Estimated by a model fitted to DFT

Compound  Theory  Remark  Interfacial work of separation [J m⁻²]
Pu2C3-type Y₂C₃(100) grown on rhombohedral Ni₃S₂(101̄1)  ML-r2SCAN+rVV10  -  2.21
rutile IrO₂(100) grown on cubic LiCl(100)  ML-r2SCAN+rVV10  this method failed a lab check: work of separation  0.89
MAX-phase Ti₂AlN(0001) grown on tetragonal Zr₃GeO₈(001)  ML-r2SCAN+rVV10  this method failed a lab check: work of separation  4.17
tetragonal TmOI(001) grown on tetragonal BaMoO₄(001)  ML-r2SCAN+rVV10  -  0.33
Cr(110) deposited on aluminium diboride-type ScB₂(101̄1)  ML-r2SCAN+rVV10  this method has passed no lab check, and failed one on pairs that react  3.72
Pmmn Ag3Sn(001) on R-3c Ni3C(11-23)  ML-r2SCAN+rVV10  -  2.59
P63/mmc NiSb(10-10) on Pm-3m ScAl3(111)  ML-r2SCAN+rVV10  -  1.48
P63/mmc V2GaC(0001) on Pnma SrCO3(001)  ML-r2SCAN+rVV10  this method failed a lab check: work of separation  0.97
Fm-3m Rh2P(100) on Pnma CaSnO3(010)  ML-r2SCAN+rVV10  this method failed a lab check: work of separation  2.62
tetragonal Y₂BiO₂(103) grown on cubic ScPd₃(110)  ML-r2SCAN+rVV10  -  1.95
WC-type MoP(0001) grown on tetragonal PbClF(001)  ML-r2SCAN+rVV10  this method failed a lab check: work of separation  1.31
cubic CdS(110) grown on tetragonal AgGaSe₂(103)  ML-r2SCAN+rVV10  -  0.53
orthorhombic Y₃Ge₄(001) grown on cubic ZrIr₃(111)  ML-r2SCAN+rVV10  -  3.36
I-42m Ag2ZnSnS4(001) on P-3m1 SrMg2As2(0001)  ML-r2SCAN+rVV10  -  1.31
tetragonal TiAl(001) grown on cubic AlAs(110)  ML-r2SCAN+rVV10  this method failed a lab check: work of separation  2.85
Im-3m W(111) on Fm-3m Cu(110)  ML-r2SCAN+rVV10  -  4.17
zinc-blende BeTe(110) grown on hexagonal InN(112̄0)  ML-r2SCAN+rVV10  -  0.97
P4/mbm V3B2(201) on Pm-3m SrTiO3(100)  ML-r2SCAN+rVV10  this method failed a lab check: work of separation  2.32
hexagonal MnTe(101̄0) grown on tetragonal PrOBr(001)  ML-r2SCAN+rVV10  -  0.23
α-B₆O(0001) grown on hexagonal LaBr₃(101̄0)  ML-r2SCAN+rVV10  -  0.48
L21 Co₂MnAl(100) grown on cubic TiW(100) [bcc (100)]  ML-r2SCAN+rVV10  -  4.49
hexagonal Ti(101̄1) grown on monoclinic Ni₃Sn₄(100)  ML-r2SCAN+rVV10  -  3.91
Ccce AuSn4(001) on Pm-3m Ti3InN(111)  ML-r2SCAN+rVV10  -  2.33
cubic AuZn(110) grown on bcc Mo(111)  ML-r2SCAN+rVV10  -  3.47